Surrogate-model predictions for real and hypothetical materials.

With ML-r2SCAN with HSE06's shift, we obtain for a-Al₂₄.₅Mg₆.₃Ge₅.₅Si₃.₂O₆₀.₅ (remark: a learned potential made the glass; this method failed a lab check) a predicted Tauc gap of 4.90 eV. With ML-r2SCAN with HSE06's shift, we obtain for a-Al0.76Si0.13Y0.11O1.57 (remark: a learned potential made the glass; this method failed a lab check) a predicted Tauc gap of 5.98 eV. With ML-r2SCAN with HSE06's shift, we obtain for a-Zr₃₀.₅Al₅O₅₆.₈N₇.₇ (remark: a learned potential made the glass; this method failed a lab check) a predicted Tauc gap of 3.99 eV. Calculations on amorphous germanium-arsenic-tellurium (40 at.% Ge, 13 at.% As and 47 at.% Te) with ML-r2SCAN with HSE06's shift (remark: a learned potential made the glass; this method failed a lab check) yield a predicted Tauc gap of 0.43 eV. With ML-r2SCAN with HSE06's shift, we obtain for a-Al₂₉.₉Te₈.₄O₆₁.₇ (remark: a learned potential made the glass; this method failed a lab check) a predicted Tauc gap of 4.26 eV. With ML-r2SCAN with HSE06's shift, we obtain for a-Ca₁₆Al₁₃.₉Si₁₁.₁O₅₉ (remark: a learned potential made the glass; this method failed a lab check) a predicted Tauc gap of 5.94 eV. With ML-r2SCAN with HSE06's shift, we obtain for a-Si₃₆.₉Zr₁.₉O₂₈.₁N₃₃ (remark: a learned potential made the glass; this method failed a lab check) a predicted Tauc gap of 4.00 eV. With ML-r2SCAN with HSE06's shift, we obtain for amorphous arsenic-selenium-sulfur (46 at.% As, 39 at.% Se and 15 at.% S) (remark: a learned potential made the glass; this method failed a lab check) a predicted Tauc gap of 1.57 eV. With ML-r2SCAN with HSE06's shift, we obtain for a-Si₃₃.₃Al₃.₉Ti₁.₅O₃₃.₁N₂₈.₂ (remark: a learned potential made the glass; this method failed a lab check) a predicted Tauc gap of 3.80 eV. Calculations on a-Si₂₃.₇Mg₁₇.₂O₄₇.₈N₁₁.₂ with ML-r2SCAN with HSE06's shift (remark: a learned potential made the glass; this method failed a lab check) yield a predicted Tauc gap of 5.43 eV. With ML-r2SCAN with HSE06's shift, we obtain for amorphous silver-aluminum-tellurium (51 at.% Ag, 8 at.% Al and 41 at.% Te) (remark: a learned potential made the glass; this method failed a lab check) a predicted Tauc gap of 1.13 eV. Calculations on amorphous Ba49Se29W22 oxide with ML-r2SCAN with HSE06's shift (remark: a learned potential made the glass; this method failed a lab check) yield a predicted Tauc gap of 4.56 eV.